Estimates for ideal, clean interfaces

* film of PrHg(110) [Pm-3m] on Co2Si(100) [Pnma]: surrogate r2SCAN+rVV10 work of separation 3.58 J/m2
* film of Ni2Ge(001) [Pnma] on Pd4S(100) [P-42_1c]: surrogate r2SCAN+rVV10 work of separation 3.61 J/m2
* Pnma PtSi(100) on Cmcm NiB(010): surrogate r2SCAN+rVV10 work of separation 2.75 J/m2
* Cmcm ZrGe2(001) on R-3m RbErS2(10-14): surrogate r2SCAN+rVV10 (remark: this method failed a lab check: work of separation) work of separation 0.66 J/m2
* film of TiSi2(001) [Cmcm] on VNi3(101) [I4/mmm]: surrogate r2SCAN+rVV10 work of separation 4.6 J/m2
* film of Sr3SnO(100) [Pm-3m] on MgAu(100) [Pm-3m]: surrogate r2SCAN+rVV10 work of separation 1.74 J/m2
* film of Zr2Se(110) [Pnnm] on ZrO2(100) [P4_2/nmc]: surrogate r2SCAN+rVV10 (remark: this method failed a lab check: work of separation) work of separation 2.34 J/m2
* P63/mmc NbSe2(0001) on P63/mmc Be(0001): surrogate r2SCAN+rVV10 work of separation 0.66 J/m2
* film of TbMg(110) [Pm-3m] on InGaSb2(100) [P-4m2] [zincblende (110)]: surrogate r2SCAN+rVV10 (remark: this method failed a lab check: work of separation) work of separation 1.74 J/m2
* R-3m RbYS2(11-20) on P-3m1 La2O3(01-11): surrogate r2SCAN+rVV10 work of separation 0.94 J/m2
* film of TiSb2(101) [I4/mcm] on Ca4P2O(001) [I4/mmm]: surrogate r2SCAN+rVV10 (remark: this method failed a lab check: work of separation) work of separation 0.87 J/m2
* film of GaN(110) [F-43m] on CdP2(100) [Pna2_1]: surrogate r2SCAN+rVV10 work of separation 0.76 J/m2
* P6/mmm BaAg5(10-10) on P4/nmm LaCuOSe(100): surrogate r2SCAN+rVV10 (remark: this method failed a lab check: work of separation) work of separation 1.04 J/m2
* film of Ra(100) [Im-3m] on ZrGe(110) [Pnma]: surrogate r2SCAN+rVV10 work of separation 1.37 J/m2
* film of Au(111) [Fm-3m] on Nb2O5(100) [C2/c]: surrogate r2SCAN+rVV10 (remark: this method failed a lab check: work of separation) work of separation 0.55 J/m2
* Sc(0001) bonded to OsO2(110) (rutile type): surrogate r2SCAN+rVV10 (remark: this method has passed no lab check, and failed one on pairs that react) work of separation 5.63 J/m2
* Fm-3m ScAs(100) on I41md TaP(101): surrogate r2SCAN+rVV10 work of separation 1.39 J/m2
* film of Sb2Se3(100) [Pnma] on BaTe2(112) [I4/mcm]: surrogate r2SCAN+rVV10 work of separation 0.35 J/m2
* film of YPt3(111) [Pm-3m] on Ti3AlC(100) [Pm-3m]: surrogate r2SCAN+rVV10 work of separation 3.6 J/m2
* film of WC(11-20) [P-6m2] on PdSi(011) [Pnma]: surrogate r2SCAN+rVV10 work of separation 3.04 J/m2
* Im-3m Fe(110) on Fm-3m PbS(100): surrogate r2SCAN+rVV10 (remark: this method failed a lab check: work of separation) work of separation 2.15 J/m2
* film of Ba5Nb4O15(0001) [P-3m1] on ScAlN2(100) [Pmc2_1] [wurtzite (11-20)]: surrogate r2SCAN+rVV10 work of separation 1.08 J/m2
* film of Zr(10-10) [P6_3/mmc] on CuMnAs(100) [P4/nmm]: surrogate r2SCAN+rVV10 work of separation 3.14 J/m2
* film of PtTe2(0001) [P-3m1] on NbIr(110) [P4/mmm]: surrogate r2SCAN+rVV10 work of separation 2.13 J/m2